Surrogate-model predictions

1. monoclinic HfO2, As on Hf's site next to a vacancy of Hf: ML-predicted HSE06 (remark: shallow levels aren't counted) position of the 0/-3 level above the VBM 1.8 eV
2. alpha-Al2O3 [R-3c], Hf occupying one Al site next to substitutional S on the O site: ML-predicted HSE06 (remark: shallow levels aren't counted) thermodynamic charge transition level (+2/+1) from the valence band 1.29 eV